## P63mc PbI2(0001) [4H polytype] on I4mm Pb2ZrTiO6(110) [perovskite (100)]
ML-r2SCAN+rVV10 with HSE06 band edges results
VBM of PbI2 relative to Pb2ZrTiO6: -0.9 eV

## BAs(110) contacted by Ti(0001)
ML-r2SCAN+rVV10 with HSE06 band edges results
remark: this method failed a lab check
n-SBH: 1.1 eV

## amorphous Hf55Ti30Mg15 oxide
ML-DFT-r2SCAN results
remark: a learned potential made the glass
ε_s: 21

## Au3Nb on an amorphous Al2O3 substrate
ML-DFT-r2SCAN results
remark: a learned potential made the glass; this method failed a lab check
effective work function: 4.7 eV

## ScTa2N3 [C2/m, No. 12]
ML-DFT-r2SCAN results
intraband plasma frequency: 6.1 eV

## In5SnSb3Te [P1, No. 1], (101) surface plane
ML-r2SCAN+rVV10 results
surface energy: 0.6 J/m²

## ML MoSi2N4 in contact with Nb(100)
ML-r2SCAN+rVV10 with HSE06 band edges results
remark: this method failed a lab check
n-SBH: 0.0 eV

## CsAgS [P-1], (010) surface
ML-r2SCAN+rVV10 results
surface energy: 0.3 J/m²

## Mg4Pd4Pt5 [I4/m, No. 87]
ML-DFT-r2SCAN results
enthalpy of formation: -0.6 eV per atom

## La3AsSe3 [R3c, No. 161]
ML-DFT-r2SCAN results
electronic dielectric permittivity ε_el (r2SCAN meta-GGA): 10

## In0.6875Al0.3125As0.75Sb0.25/Al0.625Ga0.375As0.3125Sb0.6875 heterojunction (substrate: InP(110))
ML-HSE06+SOC results
remark: this method failed a lab check
VBM of In0.6875Al0.3125As0.75Sb0.25 relative to Al0.625Ga0.375As0.3125Sb0.6875: -0.1 eV

## NbFe2Sn2MoF14 [P2/c, No. 13], (001) surface plane, from the bulk band edges
ML-r2SCAN+U results
ionization potential (IP): 5.3 eV

## amorphous Al71Y23Si6 oxide
ML-DFT-r2SCAN results
remark: a learned potential made the glass
formation energy: -3.3 eV per atom

## Ag2GaO(BO3) [P-3, No. 147], B monovacancy
ML-DFT-HSE06 results
remark: further charges may be stable
(0/1−) thermodynamic transition level above the valence band edge: 1.4 eV

## YPd2Zn4 [P42/mnm, No. 136]
ML-DFT-r2SCAN results
enthalpy of formation: -0.6 eV per atom

## YMg2Cr3O8 [R-3m], at 300 K
ML-DFT-r2SCAN results
phonon thermal conductivity of the isotopically pure crystal: 23 W/(m·K)

## gallium(III) oxide (Ga2O3) [R-3c, No. 167], vacancy-mediated Ga self-diffusion, ion charge: 3, path: the easiest
ML-HSE06 on a learned potential's paths results
E_mig: 1.6 eV

## U16Ti2GaFeMo4Ru2 [P3m1, No. 156]
ML-DFT-r2SCAN results
modulus of rigidity: 71 GPa

## PbCu2H2 [Pnma]
ML-DFT-r2SCAN results
electronic contribution to the dielectric constant: 13

## barium in ruthenium at 600 K
ML-DFT-r2SCAN results
ΔG_seg at grain boundaries: -1.9 eV

## In0.875Al0.125As/In0.5Al0.5P0.5Sb0.5 on InAs0.1875P0.8125(001)
ML-HSE06+SOC results
remark: this method failed a lab check
VBM of In0.875Al0.125As relative to In0.5Al0.5P0.5Sb0.5: -0.1 eV

## ScRe4Mn2 [I4/mmm], (211) surface
ML-DFT-r2SCAN results
electron work function: 4.2 eV

## K7PuFeAs2O13 [Cm, No. 8]
ML-r2SCAN+U, with HSE06's ε∞ results
ε(0): 9

## Hf2SiPPd2 [Pnma, No. 62]
ML-DFT-r2SCAN results
resistivity ρ at 300 K: 73 uOhm cm